Estimated by a model fitted to DFT

{"compound": "P21/m Ir4Si5(001) on Pm-3m ThRh3(100)", "method": "estimated r2SCAN+rVV10", "work of separation [J/m²]": 5.83}